{"compound": "monoclinic ZrNa2SeS2", "space_group": "C2/m", "method": "ML-r2SCAN", "remark": "without LO-TO splitting", "highest optical phonon frequency at Γ [cm-1]": 311}
{"compound": "monoclinic Sr2O2F2", "space_group": "C2/m", "method": "ML-r2SCAN", "remark": "without LO-TO splitting", "highest optical phonon frequency at Γ [cm-1]": 878}
{"compound": "Ti5Pd2C3", "space_group": "Pmmm", "method": "ML-r2SCAN", "remark": "without LO-TO splitting", "highest optical phonon frequency at Γ [cm-1]": 687}
{"compound": "La3Cr4Pb3C3O24", "space_group": "P-1", "method": "ML-r2SCAN+U", "remark": "without LO-TO splitting", "highest optical phonon frequency at Γ [cm-1]": 1574}
{"compound": "triclinic Ce4PSe7I7Cl", "space_group": "P-1", "method": "ML-r2SCAN+rVV10", "remark": "without LO-TO splitting", "highest optical phonon frequency at Γ [cm-1]": 436}
{"compound": "tetragonal Y2Ge3O3N4", "space_group": "P-42_1m", "method": "ML-r2SCAN", "remark": "without LO-TO splitting", "highest optical phonon frequency at Γ [cm-1]": 893}
{"compound": "orthorhombic S2H4Cl2Pt", "space_group": "Pmm2", "method": "ML-r2SCAN+rVV10", "remark": "without LO-TO splitting", "highest optical phonon frequency at Γ [cm-1]": 2953}
{"compound": "Sn3AsSe4Br", "space_group": "P63mc", "method": "ML-r2SCAN+rVV10", "remark": "without LO-TO splitting", "highest optical phonon frequency at Γ [cm-1]": 249}